Machine-learning estimates, not calculations

When P-3m1 La2O2S(01-11) on I4/mmm Tb2O2Te(101) is calculated with ML-predicted r2SCAN+rVV10, the work of separation is 0.87 J/m². When P63/mmc CuS(0001) on Pm-3m HfIr3(111) is calculated with ML-predicted r2SCAN+rVV10, the work of separation is 2.54 J/m². We ran ML-predicted r2SCAN+rVV10 on fcc Pd (100)/L12 Ni3Si (110) and found that its work of separation is 4.19 J/m². When F-43m AgI(111)B on Imm2 SrSi6N8(010) is calculated with ML-predicted r2SCAN+rVV10, the work of separation is 0.43 J/m². We ran ML-predicted r2SCAN+rVV10 on rhombohedral RbLuSe2 (0001)/cubic Cs2PtCl6 (111) and found that its work of separation is 0.38 J/m². We ran ML-predicted r2SCAN+rVV10 on hexagonal Ta2AlC (0001)/orthorhombic ZrPtGe (001) and found that its work of separation is 4.45 J/m². We ran ML-predicted r2SCAN+rVV10 on rock-salt PaAs (100)/trigonal La2O3 (0001) (remark: this method failed a lab check: work of separation) and found that its work of separation is 1.58 J/m². When Pnma Sb2S3(101) on Fm-3m RbF(100) is calculated with ML-predicted r2SCAN+rVV10, the work of separation is 0.27 J/m². We ran ML-predicted r2SCAN+rVV10 on P63/mmc Zr(0001) on Pm-3m LaSn3(110) and found that its work of separation is 2.68 J/m². When trigonal CaCd2Sb2 (0001)/trigonal CaMg2Bi2 (0001) is calculated with ML-predicted r2SCAN+rVV10, the work of separation is 1.19 J/m². When monoclinic Pt6Si5 (001)/post-perovskite CaPtO3 (001) is calculated with ML-predicted r2SCAN+rVV10 (remark: this method failed a lab check: work of separation), the work of separation is 2.43 J/m². When the Al (001)/InTaO4 (−111) interface is calculated with ML-predicted r2SCAN+rVV10 (remark: this method failed a lab check: a work of adhesion's change between two substrates), the work of separation is 1.53 J/m². We ran ML-predicted r2SCAN+rVV10 on P63/mmc Tm(0001) on I4/mcm CuAl2(110) and found that its work of separation is 2.95 J/m². We ran ML-predicted r2SCAN+rVV10 on tetragonal YB4 (100)/tetragonal InBi (001) and found that its work of separation is 1.37 J/m². We ran ML-predicted r2SCAN+rVV10 on tetragonal ZrSiS (001)/pyrochlore Gd2Ti2O7 (100) (remark: this method failed a lab check: work of separation) and found that its work of separation is 1.12 J/m². We ran ML-predicted r2SCAN+rVV10 on the Na (110)/WO2 (100) interface (remark: this method has passed no lab check, and failed one on pairs that react) and found that its work of separation is 1.06 J/m². We ran ML-predicted r2SCAN+rVV10 on monoclinic Pt3Si (11-1)/tetragonal Pt3Ge (101) and found that its work of separation is 3.54 J/m². When I-42d CdSnP2(110) on P-3m1 MgI2(0001) is calculated with ML-predicted r2SCAN+rVV10, the work of separation is 0.18 J/m². When P4/nmm ZrS(001) on P63/mmc GaS(0001) is calculated with ML-predicted r2SCAN+rVV10 (remark: this method failed a lab check: work of separation), the work of separation is 0.36 J/m². We ran ML-predicted r2SCAN+rVV10 on hexagonal Ti3Se4 (10-10)/ferroelectric orthorhombic ZrO2 (110) (remark: this method failed a lab check: work of separation) and found that its work of separation is 1.87 J/m². When triclinic HfZrO4 (001) [baddeleyite (001)]/cubic LiCl (100) is calculated with ML-predicted r2SCAN+rVV10, the work of separation is 1.14 J/m². When CsCl-type SmRh (111)/cubic CaF2 (111) is calculated with ML-predicted r2SCAN+rVV10 (remark: this method failed a lab check: work of separation), the work of separation is 0.77 J/m². We ran ML-predicted r2SCAN+rVV10 on Fm-3m TaC(100) on P63/mmc SrAgP(10-14) (remark: this method failed a lab check: work of separation) and found that its work of separation is 1.02 J/m². When hexagonal Cd (10-10)/α-Pt2Si (112) is calculated with ML-predicted r2SCAN+rVV10, the work of separation is 2.37 J/m².